Formula; Method; Remark; Result
Cmcm CaAg(010) on R-3m CsICl2(01-12), fit 2; ML-r²SCAN+rVV10 with HSE06 band edges; this method failed a lab check; Schottky barrier height for electrons 1.14 eV
Si₀.₅₂Al₀.₁₉B₀.₁₉Ba₀.₁O₀.₇₁₇N₀.₆₆₂ glass; ML-r²SCAN+rVV10; a learned potential made the glass; mass density 3.04 g/cm³